Estimates for ideal, clean interfaces

the Sr-terminated orthorhombic perovskite-type SrHfO₃(010)/Ba(110) interface was studied in ML-predicted r2SCAN+rVV10 (remark: this method failed a lab check: a work of adhesion's change between two substrates), where its separation work equals 0.81 J/m². Ta(100) deposited on HfS₂(0001) was studied in ML-predicted r2SCAN+rVV10 (remark: this method failed a lab check: work of separation), where its ideal work of separation (W_sep) equals 2.11 J/m². NiAl(110) deposited on α-W(100) was studied in ML-predicted r2SCAN+rVV10, where its ideal work of separation (W_sep) equals 4.23 J/m². IrO₂(100) deposited on CuNbO₃(110) was studied in ML-predicted r2SCAN+rVV10 (remark: this method failed a lab check: work of separation), where its ideal work of separation (W_sep) equals 1.96 J/m². PrOI(001) deposited on TiO₂(101) [I4₁/amd] was studied in ML-predicted r2SCAN+rVV10, where its ideal work of separation (W_sep) equals 0.23 J/m². Bi₂Ru₂O₇(111) deposited on Pr(0001) was studied in ML-predicted r2SCAN+rVV10, where its ideal work of separation (W_sep) equals 4.62 J/m². Mn₂Au(103) deposited on ScRh₃(110) was studied in ML-predicted r2SCAN+rVV10, where its ideal work of separation (W_sep) equals 3.66 J/m². Within ML-predicted r2SCAN+rVV10, TiN(100) deposited on CaPtO₃(011) (remark: this method failed a lab check: work of separation) is found to have an ideal work of separation (W_sep) of 2.85 J/m². Within ML-predicted r2SCAN+rVV10, YbIn(110) deposited on Y₃TaO₇(100) (remark: this method failed a lab check: work of separation) is found to have an ideal work of separation (W_sep) of 1.63 J/m². Within ML-predicted r2SCAN+rVV10, Cs₂S(100) deposited on ZnGa₂S₄(100) is found to have an ideal work of separation (W_sep) of 0.43 J/m². Within ML-predicted r2SCAN+rVV10, I-4 Ti3Ge(110) on P63/mmc Pt2B(0001) is found to have an ideal work of separation (W_sep) of 4.28 J/m². Within ML-predicted r2SCAN+rVV10, FeAl₃Si₂(001) deposited on Ti₈C₅(011̄2) is found to have an ideal work of separation (W_sep) of 3.57 J/m². Within ML-predicted r2SCAN+rVV10, BeO(112̄0) deposited on RbLaSe₂(101̄4) is found to have an ideal work of separation (W_sep) of 0.42 J/m². NiGe(101) deposited on hexagonal C(0001) was studied in ML-predicted r2SCAN+rVV10, where its ideal work of separation (W_sep) equals 0.39 J/m². Within ML-predicted r2SCAN+rVV10, ScAlO₃(100) deposited on InGaP₂(112) [zincblende (110)] is found to have an ideal work of separation (W_sep) of 0.56 J/m². Within ML-predicted r2SCAN+rVV10, the fluorite-type CoSi₂(111)/Pd(001) interface (remark: this method has passed no lab check, and failed one on pairs that react) is found to have a separation work of 4.24 J/m². FeNi₃(111) deposited on AlF₃(101̄1) was studied in ML-predicted r2SCAN+rVV10 (remark: this method failed a lab check: work of separation), where its ideal work of separation (W_sep) equals 0.96 J/m². Within ML-predicted r2SCAN+rVV10, the Mo-terminated A15-type Mo₃Si(110)/Ti(0001) interface (remark: this method has passed no lab check, and failed one on pairs that react) is found to have a separation work of 5.19 J/m². P6/mmm FeSn(20-21) on Pnma Ca2Sn(001) was studied in ML-predicted r2SCAN+rVV10 (remark: this method failed a lab check: work of separation), where its ideal work of separation (W_sep) equals 1.42 J/m². InP(100) deposited on LiZnP(110) was studied in ML-predicted r2SCAN+rVV10, where its ideal work of separation (W_sep) equals 0.81 J/m². Within ML-predicted r2SCAN+rVV10, AlB₂(0001) deposited on Mo₂N(001) is found to have an ideal work of separation (W_sep) of 3.36 J/m². Within ML-predicted r2SCAN+rVV10, Pm-3m KMgF3(110) on R3c BiAlO3(11-20) is found to have an ideal work of separation (W_sep) of 2.14 J/m². Within ML-predicted r2SCAN+rVV10, CoB(210) deposited on Pt(100) is found to have an ideal work of separation (W_sep) of 4.51 J/m². the C(110) (diamond type)/CuPd(110) interface was studied in ML-predicted r2SCAN+rVV10 (remark: this method failed its lab check), where its separation work equals 3.57 J/m².